ML estimates for real and hypothetical materials (not simulated directly)

At the ML-r²SCAN+rVV10 level, the 1L BiOI/Sn(101) interface shows a Wad (unrelaxed) of 0.27 J/m^2.
According to ML-DD-RSH-CAM, an Ag vacancy defect in Ag2 In2 Se3 Te1 (space group No. 5) (remark: further charges may be stable) has an acceptor level (0/-1) above Ev of 0.01 eV.
According to ML-HSE06, O3 Sc3 Te1 (space group No. 148) has a predicted Eg of 0.61 eV.
According to ML-LDA, Hf3S4 (space group C2/m) has a bulk modulus B of 117 GPa.
At the ML-r²SCAN, with HSE06's ε∞ level, Ba1 Fe1 Ga1 O4 (space group No. 74) shows a static k value of 16.0.
According to ML-r²SCAN+rVV10, a film of P6₃/mmc MoS₂(0001) on Pm3̄m LaB₆(111), fit 2 (remark: this method failed a lab check) has a work of separation of 0.49 J/m^2.
According to ML-r²SCAN+rVV10, a film of Pnnm PtO₂(100) on Immm Rb₂PtS₂(001) (remark: this method failed a lab check) has a work of separation of 1.04 J/m^2.
At the ML-r²SCAN+rVV10 with HSE06 band edges level, a CuAu(101) coating on orthorhombic perovskite-type CaTiO₃(001) shows an electron Schottky barrier of 0.49 eV.